## Mg2WCo5B2 (P4/mbm)
ML-r2SCAN meta-GGA results
bulk resistivity times mean free path along the axis where the product is largest: 51 ×10⁻¹⁶ Ω m²

## OsGa2 (Fddd)
ML-r²SCAN shifted to the HSE06 gap results
static index of refraction (electronic only): 4.38

## FeSn5Te6 (C2/m)
ML-r²SCAN+rVV10 results
highest lattice vibrational frequency: 164 1/cm

## BaGeTe3 (P-1)
ML-r²SCAN and r²SCAN+rVV10 results
highest polar longitudinal optical phonon frequency: 254 1/cm